Estimated by a model fitted to DFT

According to surrogate r²SCAN+rVV10, LiPb (11-20) (R-3m) on NdTe (100) (Fm-3m) has a work of separation of 0.71 J/m².

According to surrogate r²SCAN+rVV10, SrMg (111) (Pm-3m) on Ru (0001) (P63/mmc) has a work of separation of 2.62 J/m².

At the surrogate r²SCAN+rVV10 level, BaNb7O9 (001) (P4/mmm) on TiGe2 (010) (Fddd) shows a work of separation of 1.05 J/m².

At the surrogate r²SCAN+rVV10 level, Ni2Ge (001) (Pnma) on YOF (01-12) (R-3m) (remark: this method failed a lab check: work of separation) shows a work of separation of 1.15 J/m².

At the surrogate r²SCAN+rVV10 level, Pd (111) (Fm-3m) on NbRh3 (100) (Pm-3m) shows a work of separation of 5.07 J/m².

According to surrogate r²SCAN+rVV10, ZrN (100) (Fm-3m) on MgPSe3 (0001) (R-3) (remark: this method failed a lab check: work of separation) has a work of separation of 1.14 J/m².

According to surrogate r²SCAN+rVV10, the Cd (0001)/polar orthorhombic hafnia-structured HfO2 (210) interface (remark: this method failed a lab check: a work of adhesion's change between two substrates) has a work of separation of 0.74 J/m².

At the surrogate r²SCAN+rVV10 level, Pm-3n Nb3Au(100) on I4/mmm NbGa3(101) shows a work of separation of 4.06 J/m².

According to surrogate r²SCAN+rVV10, HfO2 (111) (Fm-3m) on RbLuSe2 (11-20) (R-3m) has a work of separation of 0.87 J/m².

According to surrogate r²SCAN+rVV10, SrY2O4 (001) (Pnma) on InAs (110) (F-43m) has a work of separation of 0.67 J/m².

At the surrogate r²SCAN+rVV10 level, Mg (10-10) (P63/mmc) on YSi (010) (Cmcm) shows a work of separation of 1.36 J/m².

At the surrogate r²SCAN+rVV10 level, NiAs (10-10) (P63/mmc) on Li2CN2 (101) (I4/mmm) (remark: this method failed a lab check: work of separation) shows a work of separation of 0.37 J/m².